Machine-learning estimates, not calculations

- beta-Ga2O3, single Be interstitial adjacent to the O interstitial: ML-estimated HSE06 (remark: shallow levels aren't counted) ε(+2/0) above the valence band maximum 2.06 eV
- α-quartz SiO2 (space group P3221), Sb on Si's site next to interstitial vanadium (V, which isn't a vacancy): estimated DFT-HSE06 (remark: shallow levels aren't counted) transition level above valence band (+3/+2) 1.96 eV